compound; space group; method; unscreened plasma frequency [eV]
CaLaPdZn; Amm2; ML-r²SCAN; 3.35
Sc₉Ti₄Ga₁₄CuRu₃; P3̄m1; ML-r²SCAN; 1.95
Ni₈Si₂P; C2/m; ML-r²SCAN; 3.97
Hf₅ZrNb₃Co₆Cu; P4̄m2; ML-r²SCAN; 3.01
Mg₃Rh₂Pt; P3̄m1; ML-r²SCAN; 6.13
Ni₇As₈; P2/m; ML-r²SCAN; 4.24
Hf₄Sc₈Zn₉Co₂Ir; P1; ML-r²SCAN; 2.00
Pd₂Au₅Co; Pbam; ML-r²SCAN; 4.52
V₂RuRh₃; P2/m; ML-r²SCAN; 4.40
Sr₂Rh₃AuSn₄; P4̄m2; ML-r²SCAN; 4.14
MgZr14Ag; Amm2; ML-r²SCAN; 2.10
Ba₂LaRhO₆; I4/mmm; ML-r²SCAN; 1.36
La₄Pt₂Au; Cc; ML-r²SCAN; 1.80
CsOs₄Sb₁₂; Im3̄; ML-r²SCAN; 1.80
ScV3Pd3Au2; Cmmm; ML-r²SCAN; 2.51
Co₈Si₇Ni₄Ag₆Ge₁₄; C2/m; ML-r²SCAN; 3.03